# A fitted model's guesses

Within ML-r²SCAN, the (10-1) surface of Sc2TaWC4 (C2/m) is found to have an E$_{surf}$ of 1.44 J/m².
Within ML-HSE06+SOC, the interface of In$_{0.125}$Al$_{0.625}$Ga$_{0.25}$N with Al$_x$Ga$_{1-x}$N (x = 0.6875), strained to AlN (0001) (remark: this method failed a lab check) is found to have an electron barrier from In$_{0.125}$Al$_{0.625}$Ga$_{0.25}$N into Al$_{0.6875}$Ga$_{0.3125}$N of 0.63 eV.
Nb$_6$C$_5$ (P-43m) was studied in ML-r²SCAN, where its ρ(300 K) equals 72 μΩ-cm.
Within ML-r2SCAN+rVV10, W$_2$Si$_3$As$_3$TeS$_3$ (P-6) is found to have an incompressibility of 41.4 GPa.
Within ML-r2SCAN+rVV10 with HSE06 band edges, C2/m Ni$_3$Sn$_4$ (100) on a R-3c CaCO$_3$ (0001) substrate (remark: this method failed a lab check) is found to have an n-type barrier height of 3.41 eV.
a-Ge$_{0.25}$Te$_{0.24}$S$_{0.51}$ was studied in ML-r2SCAN+rVV10 (remark: a learned potential made the glass), where its gravimetric density equals 3.57 g cm⁻³.
Within ML-r²SCAN, Sc$_5$Sn$_5$BiPt$_6$ (R-3m) is found to have a plasma frequency of 2.81 eV.
Within ML-HSEsol, Mg$_{13}$ZnGe$_{14}$Sb$_{27}$As (P1) is found to have a predicted electronic band gap of 0.87 eV.